* Zr3Ti5N8 (R-3m), (01-15) surface: ML-DFT-r2SCAN vacuum work function 2.6 eV
* LaPO4 (I-4), neutral phosphorus vacancy (VP), P-rich growth conditions: ML-DFT-r2SCAN defect formation energy 13.0 eV
* Sr2Hf10C3N6 (P-3m1), neutral nitrogen vacancy (VN), N-rich growth conditions: ML-DFT-r2SCAN defect formation energy 3.9 eV
* SrMg2Si2 (P21/m): ML-DFT-r2SCAN shear modulus of elasticity 39 GPa